Within ML-DD-RSH-CAM with spin-orbit coupling, Sc2Ti2S7 [Fd-3m] is found to have a predicted band-gap energy of 0.96 eV.
Within ML-r²SCAN+rVV10, CsGaP2S6Se [#5] is found to have a hole mass of 2.30 m₀.
Within ML-r2SCAN meta-GGA, a-Hf48Zr42Cu10 (remark: a learned potential made the glass) is found to have a formation energy per atom of 0.09 eV per atom.
AlGaRu [#107] was studied in ML-r2SCAN meta-GGA, where its shear elastic modulus equals 131 GPa.
Within ML-r²SCAN+rVV10 with HSE06 band edges, KF(100) deposited on LiRhO2(10-14) is found to have a valence band offset ΔEv (positive if lower in LiRhO2) of -4.26 eV.
Within ML-r2SCAN meta-GGA, a (0001)-oriented CsF6Se surface [#166] (from the bulk band edges) is found to have an E_vac − E_VBM of 6.40 eV.
amorphous Al69Ca12Zr11Ta8 oxynitride with 40% N was studied in ML-r²SCAN with HSE06's shift (remark: a learned potential made the glass; this method failed a lab check), where its predicted Tauc gap equals 3.94 eV.
Within ML-r2SCAN meta-GGA, a-Co49Fe16Cr14B21 (remark: a learned potential made the glass) is found to have a formation energy per atom of 0.07 eV per atom.
1L Sb2Te3 on a CuZn(110) electrode was studied in ML-r²SCAN+rVV10 with HSE06 band edges (remark: this method failed a lab check), where its barrier height ΦBn equals -0.29 eV.
Within ML-r2SCAN meta-GGA, BaBe3Zr4O12 [P4/mmm] is found to have a conduction-band effective mass of 0.85 m₀.
Within ML-r2SCAN meta-GGA, a (10-2)-oriented Au2In3Pd12SbSn4 surface [#6] is found to have a work function Φ of 4.59 eV.
Within ML-r²SCAN+rVV10, Ca7Cl12Se [#148] is found to have a conduction-band effective mass of 1.10 m₀.
a (11-20)-oriented As4Bi6Cu3Li2Ti30 surface [#160] was studied in ML-RPBE, where its adsorption energy of atomic hydrogen at the GGA-RPBE level equals -1.04 eV.
Within ML-r2SCAN meta-GGA, the (001) facet of hafnium titanate (HfTiO4) [#88] is found to have an E_vac − E_VBM of 7.86 eV.
Within ML-r²SCAN+rVV10, melt-quenched amorphous (Al2O3)0.379(SiO2)0.317(MgO)0.193(HfO2)0.11 (remark: a learned potential made the glass) is found to have a Young's modulus E of 124 GPa.
C3H6Cl4NiN2O [#2] was studied in ML-r²SCAN+rVV10, where its compression modulus equals 18.7 GPa.